# Values estimated by a neural network (not first-principles results)

ML-r2SCAN+rVV10 predicts that In(101) on FeB-structured TiSi(110) (remark: this method failed a lab check) has a W_sep of 1.5 J/m2. ML-DFT-r2SCAN predicts that Fe1 Ga1(105) in P4/mmm, #123 has a surface energy γ of 1.4 J/m2. ML-DFT-r2SCAN gives Be3 Hg5 Te8(100) in P-4, #81 a surface energy γ of 0.2 J/m2. ML-r2SCAN with HSE06 band edges gives P on Sc's site in ScPO4 in P-1 (in the growth that favours it most) (remark: further charges may be stable) a formation energy (EF = Eg/2) of 2.0 eV. ML-RPBE gives C2 Hf5(0001) in R-3m, #166 an Ead of H using RPBE of -1.2 eV. ML-r2SCAN+rVV10 with HSE06 band edges predicts that Ir(001) on InTaO4(−111) (wolframite structure) has an n-type Schottky barrier height of 2.4 eV. ML-r2SCAN+rVV10 predicts that amorphous B38Si32Al30 oxynitride with 12% N (remark: a learned potential made the glass) has an E of 75 GPa. ML-r2SCAN+rVV10 with HSE06 band edges gives a film of MgNb2O6(100) (Pbcn) on MnF2(100) (P42/mnm) a band offset VBM(MgNb2O6) − VBM(MnF2) of -0.8 eV. ML-r2SCANh gives nickel(II) stannate in R-3, #148 an εs of 10. ML-DFT-HSE06 gives Ga3 O7 Ta1 in Cmcm, #63 a high-frequency dielectric constant ε∞ of 4.1. ML-r2SCAN with HSE06 band edges gives a Cl atom occupying an O lattice site in Ruddlesden-Popper Ca3Ti2O7 (at the defect's most favorable μ limit) (remark: further charges may be stable) a formation energy (EF = Eg/2) of -0.6 eV. ML-r2SCAN+rVV10 predicts that As2 Se3 Si3 in C2, #5 has an electron effective mass m* of 0.5 m_0.